Machine-learning estimates

ML-r2SCAN predicts that Ba3La6YSn15Bi2 [No. 217] has an elastic modulus c12 of 32 GPa.
ML-r2SCAN gives Ba3La8CuF32 [No. 8] an elastic modulus c12 of 51 GPa.
ML-r2SCAN gives La5Cu5Se13 [P4/m] an elastic modulus c12 of 49 GPa.
ML-r2SCAN gives Cu2BeSnS4 [I-4] an elastic modulus c12 of 65 GPa.
ML-r2SCAN gives ScNi4Pd [No. 216] an elastic modulus c12 of 124 GPa.
ML-r2SCAN gives ZrScTi2B8 [No. 215] an elastic modulus c12 of 74 GPa.
ML-r2SCAN predicts that Ca3S4 [No. 139] has an elastic modulus c12 of 41 GPa.
ML-r2SCAN predicts that Sr4Ni5Sb2 [No. 28] has an elastic modulus c12 of 33 GPa.
ML-r2SCAN+rVV10 and r2SCAN predicts that GaAlS3 [No. 62] has an elastic modulus c12 of 24 GPa.
ML-r2SCAN predicts that SrRhGe3 [No. 8] has an elastic modulus c12 of 56 GPa.
ML-r2SCAN gives Zr3Ga2Ru5PtRh [No. 47] an elastic modulus c12 of 158 GPa.
ML-r2SCAN+rVV10 gives SrNb2FeSiC2 [No. 139] an elastic modulus c12 of 104 GPa.
ML-r2SCAN gives ScTiIn4Al2 [No. 139] an elastic modulus c12 of 52 GPa.
ML-r2SCAN predicts that Mg2Ni3GaGe4 [P-4m2] has an elastic modulus c12 of 76 GPa.
ML-r2SCAN gives Ti2Co6B [Fm-3m] an elastic modulus c12 of 165 GPa.
ML-r2SCAN predicts that Ra10Ge6F [No. 121] has an elastic modulus c12 of 16 GPa.
ML-r2SCAN+rVV10 predicts that BaAl3In3Sb2S13 [P1] has an elastic modulus c12 of 18 GPa.
ML-r2SCAN gives Mg5NiPb2 [Pbam] an elastic modulus c12 of 35 GPa.
ML-r2SCAN+rVV10 predicts that C8H6Br2CuN2 [No. 12] has an elastic modulus c12 of 13 GPa.
ML-r2SCAN gives ZnHfF6 [No. 225] an elastic modulus c12 of 39 GPa.
ML-r2SCAN+rVV10 predicts that Ta2NiS6 [No. 12] has an elastic modulus c12 of 14 GPa.
ML-r2SCAN+rVV10 gives Mg2CdSnTe4 [No. 62] an elastic modulus c12 of 22 GPa.
ML-r2SCAN predicts that ZrRuZn4 [Cmcm] has an elastic modulus c12 of 96 GPa.
ML-r2SCAN+rVV10 predicts that RaAgSb [No. 186] has an elastic modulus c12 of 36 GPa.
ML-r2SCAN+rVV10 gives AgHg2AlTe4 [No. 121] an elastic modulus c12 of 40 GPa.
ML-r2SCAN gives YZr2Sr [No. 63] an elastic modulus c12 of 21 GPa.
ML-r2SCAN gives YCu2 [No. 74] an elastic modulus c12 of 71 GPa.
ML-r2SCAN predicts that PuMgCr2Sn2Se8 [No. 2] has an elastic modulus c12 of 30 GPa.
ML-r2SCAN gives niobium pentoxide [No. 63] an elastic modulus c12 of 96 GPa.
ML-r2SCAN predicts that Sr2Ni [No. 225] has an elastic modulus c12 of 13 GPa.
ML-r2SCAN gives YbGa4Al8 [No. 139] an elastic modulus c12 of 56 GPa.
ML-r2SCAN gives HfNbIr4 [No. 65] an elastic modulus c12 of 201 GPa.